* Zn2Cr7Ni30W (space group Pm-3m): ML-r2SCAN visible light transmittance of a 10 nm film 13 %